Estimates, from a fitted model

Columns: ML-estimated elastic constant c33 [GPa]; ML-estimated formation enthalpy [eV/at.]; ML-estimated modulus of compression [gigapascals]; ML-estimated highest phonon frequency ω_max [meV]; ML-estimated volume per atom [Å³/atom]
YWN₃ is 250 -1.06 94 120 14.3
Al₂TeSe₂ [I4₁md, #109] is 45 -0.95 28.4 52 28
Yb6Sn2Se3O10 is 180 -2.81 129 66 15.0
ZnC₃ is 110 0.44 60 260 13.4
Mn5As3 is 170 -0.32 69 32 15.9
Cd₀.₀₆Zn₀.₉₄ is 90 -0.04 66 23 15.5
Be₂Si₀.₉Ge₀.₁O₄ is 380 -3.10 198 140 8.9
LuNaCl₄ is 37 -2.41 21.0 35 27
MgMoF₆ is 80 -3.10 23.9 80 13.6
Sm(SH)₃ is 64 -1.01 34.5 290 15.9
Zr₅Mn₃Ge₃B₆ is 310 -0.78 177 73 12.9
Ag₂W₃S₇ is 150 -0.61 91 55 18.3
GaVO₄ (gallium vanadate) is 170 -2.29 111 120 11.9
GdNi₂N₂C is 270 -0.53 159 140 11.5
CsTbSe2 is 74 -1.99 38.7 22 32
KCdBr₃ is 35 -1.48 20.2 24 30
MgIrF₆ is 76 -2.44 22.6 83 12.7
Mg₀.₀₅₆Hf₀.₀₅₆Al₀.₇₁₀₄In₀.₁₇₇₆N is 300 -1.33 175 100 11.6
Cd(HSe)₂ is 26 -0.28 17.7 290 21
Mg0.99Mn0.01O2H2 is 49 -1.92 40.8 500 8.2
NiICl is 23 -0.66 19.7 40 25
K₇NaCdSO₈ is 67 -1.76 36.3 100 18.2
CsIn₂ is 31 -0.25 20.1 19 38
K₃Ag₂N₃O₁₀ is 36 -0.80 22.7 170 15.7